# Learned estimates of DFT results for possibly hypothetical materials (not simulated directly)

| crystal | space group | system | method | remark | ΔH<sub>f</sub> (E<sub>F</sub> = E<sub>VBM</sub> + E<sub>g</sub>/2) [eV] |
|---|---|---|---|---|---|
| yttrium tantalate (YTaO<sub>4</sub>) | C2/c | titanium dopant on a tantalum site (Ti<sub>Ta</sub>), in the growth that favours it most | ML-r²SCAN with HSE06 band edges | further charges may be stable | -0.23 |
| NiSiO3 | P21/c | Li on Ni's site, in the growth that favours it most | ML-r²SCAN with HSE06 band edges | further charges may be stable | 0.10 |